Approximate values: calculated results with some random noise added.

The approximate r²SCAN with HSE06 band edges data give the hole barrier for Fe3Si/SiGe(100) as about 0.4 eV.
Estimated conduction offset (film less substrate) for the Zr3GeO8(101)/SnWO4(100) interface (approximate r²SCAN+rVV10 with HSE06 band edges): 2.03 eV.
Property: partition energy (inside In0.25Ga0.75N less inside GaN); system: F as an interstitial at the interface of In0.25Ga0.75N on GaN(0001) (2.85×10¹⁴ per cm²); approximate HSE06 hybrid DFT value: about -0.6 eV.
In approximate r²SCAN+rVV10 with HSE06 band edges, the valence offset (film less substrate) associated with P63mc CdS(0001)A on R-3c Al2O3(0001) is about -0.26 eV.
If approximate HSE06 + SOC is used for GaAs/In0.3125Al0.6875As0.3125P0.6875 grown on GaAs(001), the resulting hole barrier from the first layer into the second is 0.80 eV.
Result for a Cd atom occupying an In lattice site complexed with a S atom occupying a P lattice site in cubic indium(III) phosphide (F-43m), approximate HSE06 hybrid DFT level, binding energy (positive if they attract) (between neutral defects): 1.69 eV.
The segregation energy from the bulk obtained with approximate r²SCAN (VASP, relaxed) for a-Ti0.50Si0.50/Si contact sample 1 with interstitial Sn in the film (site 1, neighbors: 1 Ti, 8 Si) is 0.1 eV.
We consider P in place of N at the interface of In0.25Ga0.75N on GaN(0001) (2.85×10¹⁴ per cm²), for which the approximate r2SCAN meta-GGA energy relative to the main interface site (in place of N, in the fourth atomic layer of GaN) is 0.34 eV.
The short answer is that the approximate r²SCAN+rVV10 unrelaxed work of separation for the SnS monolayer/Rh(100) interface (remark: the sheet didn't stay whole) is about 2.84 J/m².
Property: hole barrier; system: a Cd3La/amorphous Al2O3 gate stack (remark: a learned potential made the glass; doubtful); approximate r²SCAN with HSE06 band edges value: 4.68 eV.
